compound	space group	system	method	formation energy [eV]
IrAl5	I4/mcm	neutral Ir vacancy, Ir-rich	ML-r2SCAN meta-GGA	4.33
Ag3ZnO2	P31m	neutral Zn vacancy, Zn-rich	ML-r2SCAN meta-GGA	3.27
Hf4N5	C2/m	neutral N vacancy, N-rich	ML-r2SCAN meta-GGA	3.98
Te17Ir4Pd3	C2/m	neutral Ir vacancy, Ir-rich	ML-r2SCAN meta-GGA	1.90
KZr$_{2}$N$_{3}$	#164	neutral N vacancy (VN), N-rich limit	ML-r2SCAN meta-GGA	3.77
Cr2MnAl	Immm	neutral Al vacancy, Al-rich	ML-r2SCAN meta-GGA	2.66
Ca$_{7}$W$_{4}$O$_{19}$	#12	neutral O vacancy (VO), O-rich limit	ML-r2SCAN meta-GGA	5.09
BaTaSe$_{3}$	#194	neutral Ba vacancy (VBa), Ba-rich limit	ML-r2SCAN+rVV10	4.33